film of Cu₂ZnGeS₄(001) on cubic HfO₂(111) by ML-r²SCAN+rVV10 with HSE06 band edges → valence offset (film less substrate) 3.2 eV
film of Ca₃SnO(110) on rhombohedral Ga₂O₃(0001) by ML-r²SCAN+rVV10 with HSE06 band edges → valence offset (film less substrate) 4.8 eV
film of CuInS₂(110) on Cu₂GeSe₃(010) by ML-r²SCAN+rVV10 with HSE06 band edges → valence offset (film less substrate) -0.6 eV
film of rhombohedral MoS₂(0001) on InN(0001)A by ML-r²SCAN+rVV10 with HSE06 band edges → valence offset (film less substrate) 0.6 eV
film of KAlF₄(001) on BaTe₂(112) by ML-r²SCAN+rVV10 with HSE06 band edges → valence offset (film less substrate) -5.6 eV
film of Ar(100) on GeSe(100) by ML-r²SCAN+rVV10 with HSE06 band edges → valence offset (film less substrate) -6.0 eV
P-4m2 InGaSb2(100) [zincblende (110)] on Fm-3m Ba2MgWO6(110) by ML-r²SCAN+rVV10 with HSE06 band edges → valence offset (film less substrate) 3.5 eV
film of NdOCl(001) on Ge(110) by ML-r²SCAN+rVV10 with HSE06 band edges (remark: 4f levels left out) → valence offset (film less substrate) -3.3 eV